Machine-learned estimates follow: all values approximate what the named method would give, and none is a calculation or measurement. Some random noise has been added.

Evaluating the relaxed separation work for CuAu(101) deposited over 1.4e15 S atoms per square centimetre on rhombohedral oxyfluoride-type YOF(0001) (remark: this method failed a lab check: a work of adhesion's change between two substrates) with ML-predicted r2SCAN+rVV10 gives 0.4 J/m2.
The ML-predicted r2SCAN number for the relaxed work of separation (cost per unit area of detaching the film, with the impurity on the more favourable face) of Fe2P-type Pd2Si(0001) coated with Tl(0001), with 9.0e14 atoms/cm² of O at the boundary (remark: not checked against measurements) is 1.09 J/m².
The ML-predicted r2SCAN+rVV10 number for the work of separation after relaxation of Ir(111) deposited over 4.6e14 atoms/cm² of Zr on ruthenium diboride-type RuB2(110) (remark: this method has passed no lab check, and failed one on pairs that react) is about 3.62 J/m2.
The entry for the Au(001)/Ru-ended RuSi(111) (caesium chloride structure) interface with a sheet density of 4.3e14 Mn atoms per cm² (remark: not checked against measurements) records the ML-predicted r2SCAN relaxed work of separation (impurity left on the energetically preferred surface) as 2.5 J/m2.
For a film of Pt(111) on fluorite-type CaF2(111) with 11.2 H atoms per square nanometre at the interface (remark: this method failed a lab check: a work of adhesion's change between two substrates), the ML-predicted r2SCAN+rVV10 work of separation (relaxed, with the impurity staying on whichever surface gives the lower energy) is 0.3 J/m².
The ML-predicted r2SCAN+rVV10 relaxed work of separation (cost per unit area of detaching the film, with the impurity on the more favourable face) for CuAu(101)/Ni2Si(210) (Co2Si structure) with N at a coverage of 0.89 ML between film and substrate (remark: this method has passed no lab check, and failed one on pairs that react) is about 0.4 J/m².
Evaluating the relaxed adhesion energy (work per area to split the interface, minimized over which surface keeps the impurity) for Cu(111) deposited over 10.9 B atoms per square nanometre on LaGaO3(100) (orthorhombic perovskite structure) (remark: this method failed a lab check: a work of adhesion's change between two substrates) with ML-predicted r2SCAN+rVV10 gives 1.9 J/m².
For Sn(100) in contact with HfGeO4(001) (scheelite structure) across an interface containing 2.1 atoms of Cl per square nanometre (remark: this method failed a lab check: a work of adhesion's change between two substrates), the ML-predicted r2SCAN+rVV10 relaxed film-substrate work of separation is about 0.3 J/m2.
For an overlayer of RuAl(110) on Mg-ended KMgF3(001) (cubic perovskite structure) with Zr at a dose of 1.1e15 cm^-2 at the buried interface (remark: not checked against measurements), the ML-predicted r2SCAN relaxed separation energy per unit area is 0.64 J/m2.
Using ML-predicted r2SCAN+rVV10, we find that the relaxed work of separation for RuAl(110) on ReB2(11-20) (rhenium diboride structure) with Mn at a dose of 1.3e15 cm^-2 between them (remark: this method has passed no lab check, and failed one on pairs that react) is about 4.7 J/m².
What does ML-predicted r2SCAN+rVV10 give for the relaxed work of separation (cost per unit area of detaching the film, with the impurity on the more favourable face) of an interface holding 12.5 S atoms per square nanometre between Au(001) and AlF3(01-12) (rhombohedral trifluoride structure) (remark: this method failed a lab check: a work of adhesion's change between two substrates)? 0.7 J/m2.
ML-predicted r2SCAN | the NiAl(110)/WB(110) (α-MoB structure) interface after the addition of 0.61 ML of F (remark: not checked against measurements) | relaxed work of separation (cost per unit area of detaching the film, with the impurity on the more favourable face) | 0.7 J/m2
Using ML-predicted r2SCAN+rVV10, we find that the work of separation (relaxed, with the impurity staying on whichever surface gives the lower energy) for the Pt(001)/scheelite-type SrMoO4(112) interface with 0.92 ML of O (remark: this method failed a lab check: a work of adhesion's change between two substrates) is 0.5 J/m2.
The entry for TiN(001) (rock salt structure) coated with Ni(001), with 1/2 ML of F at the boundary (remark: this method has passed no lab check, and failed one on pairs that react) records the ML-predicted r2SCAN+rVV10 work of separation as 1.05 J/m².
In the ML-predicted r2SCAN+rVV10 description of Sn(100) on rhenium diboride-type ReB2(11-20) with C at a dose of 7.1e14 cm^-2 between them (remark: this method has passed no lab check, and failed one on pairs that react), the relaxed separation work (lower of the values for leaving the impurity on the film or on the substrate) is about 1.33 J/m2.
